Surrogate-model predictions

At the ML-predicted r2SCAN+rVV10 level, CoPt(100) (P4/mmm) on CuInTe2(110) (I-42d) (remark: this method failed a lab check: work of separation) shows a work of interfacial separation of 2.05 J m-2.
At the ML-predicted r2SCAN+rVV10 level, Fm-3m Ca(111) on Fm-3m CoSi2(110) shows a work of interfacial separation of 2.69 J m-2.
At the ML-predicted r2SCAN+rVV10 level, V2C(110) (Pbcn) on SrZrO3(110) (Pm-3m) (remark: this method failed a lab check: work of separation) shows a work of interfacial separation of 2.38 J m-2.
At the ML-predicted r2SCAN+rVV10 level, AlF3(01-12) (R-3c) on BiGaO3(100) (Pcca) shows a work of interfacial separation of 1.2 J m-2.
According to ML-predicted r2SCAN+rVV10, ZrPtGe(100) (Pnma) on MgGeP2(110) (I-42d) (remark: this method failed a lab check: work of separation) has a work of interfacial separation of 2.61 J m-2.
According to ML-predicted r2SCAN+rVV10, P63/mmc Ti2AlN(10-10) on I4/mcm TiSb2(101) has a work of interfacial separation of 1.7 J m-2.
According to ML-predicted r2SCAN+rVV10, Fdd2 Y3Ge5(001) on Fm-3m HoAs(100) has a work of interfacial separation of 1.24 J m-2.
At the ML-predicted r2SCAN+rVV10 level, TiSi2(010) (Cmcm) on NaCl(100) (Fm-3m) (remark: this method failed a lab check: work of separation) shows a work of interfacial separation of 0.47 J m-2.
At the ML-predicted r2SCAN+rVV10 level, Y2C3(100) (I-43d) on CoGe(001) (C2/m) shows a work of interfacial separation of 3.28 J m-2.
According to ML-predicted r2SCAN+rVV10, HfN(100) (Fm-3m) on La2BiO2(103) (I4/mmm) has a work of interfacial separation of 1.46 J m-2.
According to ML-predicted r2SCAN+rVV10, Ta(110) on Y2O3(110) (bixbyite structure) (remark: this method failed a lab check: a work of adhesion's change between two substrates) has a work of separation (WoS) of 1.82 J m-2.
According to ML-predicted r2SCAN+rVV10, Co(0001) (P63/mmc) on B2O3(01-11) (P3121) (remark: this method failed a lab check: work of separation) has a work of interfacial separation of 0.44 J m-2.
At the ML-predicted r2SCAN+rVV10 level, LaBO3(100) (Pnma) on MgAl2C2(10-11) (P-3m1) shows a work of interfacial separation of 1.27 J m-2.
At the ML-predicted r2SCAN+rVV10 level, MoN(10-10) (P63mc) on Cu2ZnSnSe4(100) (I-4) (remark: this method failed a lab check: work of separation) shows a work of interfacial separation of 1.66 J m-2.
At the ML-predicted r2SCAN+rVV10 level, AlAs(110) (F-43m) on SrCu2O2(100) (I41/amd) shows a work of interfacial separation of 0.7 J m-2.
At the ML-predicted r2SCAN+rVV10 level, CuCrO2(01-12) (R-3m) on CaSe(100) (Fm-3m) shows a work of interfacial separation of 0.63 J m-2.